Machine-learning estimates, not calculations

NiAs-type RhTe (10-11) covered by rhombohedral LiPb (10-11); ML-estimated r2SCAN+rVV10; work of separation: 1.76 J/m2
MgCu2-type YNi2 (111) covered by tetragonal TaO2 (100); ML-estimated r2SCAN+rVV10; work of separation: 2.14 J/m2
defect chalcopyrite ZnIn2Te4 (100) covered by orthorhombic Cr3C2 (001); ML-estimated r2SCAN+rVV10 (remark: this method failed a lab check: work of separation); work of separation: 1.84 J/m2
monoclinic HfSe3 (001) covered by orthorhombic Na3AgO2 (001); ML-estimated r2SCAN+rVV10; work of separation: 0.49 J/m2